# Estimates from a network trained on simulations for real and hypothetical materials (not calculations)

- tetragonal Mn6Ge4S15 [I4/m]: ML-r²SCAN+rVV10 average acoustic velocity 2.74 km s⁻¹
- orthorhombic SrYAgSi3 [Fmmm]: ML-DFT-r2SCAN average acoustic velocity 3.73 km s⁻¹
- cubic HfGeF6 [Fm-3m]: ML-DFT-r2SCAN average acoustic velocity 2.35 km s⁻¹
- monoclinic Mn3CoNi3 [C2/m]: ML-DFT-r2SCAN average acoustic velocity 3.44 km s⁻¹
- cubic Ca2Pd4HfSn [F-43m]: ML-DFT-r2SCAN average acoustic velocity 2.10 km s⁻¹
- monoclinic LaHf5Sc3Ir2N6 [Pm]: ML-DFT-r2SCAN average acoustic velocity 3.43 km s⁻¹
- Ba3Zr2S7 [I-42m]: ML-r²SCAN+rVV10 average acoustic velocity 2.97 km s⁻¹
- monoclinic C14H14Br2NbO4 [C2/c]: ML-r²SCAN+rVV10 average acoustic velocity 1.85 km s⁻¹
- monoclinic Zn2FeGaN [C2/m]: ML-DFT-r2SCAN average acoustic velocity 3.15 km s⁻¹
- monoclinic Sc4Ag8Bi3Pd [Cc]: ML-DFT-r2SCAN average acoustic velocity 1.85 km s⁻¹
- monoclinic ordered Ti9MnIn1.5Ga5.5Fe5 [Cm]: ML-DFT-r2SCAN average acoustic velocity 3.42 km s⁻¹
- tetragonal TaPd2Ir [I4/mmm]: ML-DFT-r2SCAN average acoustic velocity 2.92 km s⁻¹
- Na9La12B3P6O44 [P3]: ML-DFT-r2SCAN average acoustic velocity 3.34 km s⁻¹
- triclinic LaAg(SO4)2 [P-1]: ML-DFT-r2SCAN average acoustic velocity 2.57 km s⁻¹
- trigonal Ba3SeS2 [P-3m1]: ML-r²SCAN+rVV10 average acoustic velocity 2.64 km s⁻¹
- TaMo7 [Im-3m]: ML-DFT-r2SCAN average acoustic velocity 3.71 km s⁻¹
- tetragonal Cu2AuSeS4 [I4/mmm]: ML-DFT-r2SCAN average acoustic velocity 2.52 km s⁻¹
- hexagonal CaMgZn [P-62m]: ML-DFT-r2SCAN average acoustic velocity 2.74 km s⁻¹
- Ba2Co3PdGe4 [P-4m2]: ML-DFT-r2SCAN average acoustic velocity 2.48 km s⁻¹
- tetragonal Li2Pd6B [I4mm]: ML-DFT-r2SCAN average acoustic velocity 2.44 km s⁻¹
- Mn3Co4Mg [P31m]: ML-DFT-r2SCAN average acoustic velocity 3.74 km s⁻¹
- MnV4CrIn6Ga6 [Cmcm]: ML-r²SCAN+U average acoustic velocity 3.05 km s⁻¹
- triclinic SnGe2Sb12As9 [P-1]: ML-DFT-r2SCAN average acoustic velocity 1.96 km s⁻¹
- monoclinic Am2MgTeO6 [P21/c]: ML-DFT-r2SCAN average acoustic velocity 2.94 km s⁻¹